Estimates, from a fitted model

Columns: ML-estimated lattice contribution to the thermal conductivity [W m⁻¹ K⁻¹]; ML-estimated bulk modulus [GPa]
GeBiTe3 is 0.73 34.9
Nb0.8Co0.2Ni0.8Sb is 3.1 134
I-42d Cu0.9Ag0.1InTe2 is 3.0 41.4
Ti5SiRu2W10 is 9 267
Bi4Ge0.51Sn0.49Te7 is 0.55 35.4
BeTlSb is 3.0 40.4
Sr0.94Fe4Sb10.872P1.208 is 1.8 94
Sr0.94Fe4Sn1.208Sb10.872 is 1.5 86
AgRuS2 is 3.8 100
Ag0.95InZn0.05Se2 is 0.47 45.3
Ca0.98Fe4Ag0.2Sb11.88 is 1.5 89
Cu0.002Ag0.008Bi2Te3 is 1.0 33.6
Hg5Al2Te8 is 0.58 35.0
La0.91Fe4Sb11.8503As0.1197 is 1.5 91
PbO0.9Se0.1 is 1.5 25.6
CoS1.76Te0.24 is 8 89
Nb0.85Co0.7Pd0.3Sb is 3.3 137
HoSe0.23O0.77S is 4.3 95
RhGeTe3 is 2.9 42.6
Ca5Ga2Sb6 is 1.2 43.9
SrGa2P2 is 7.1 65
Ce9Rh4Sb9 is 2.1 71
I4/mmm SmCu4Cd2 is 2.0 89
P42/mnm RuSi3 is 9 163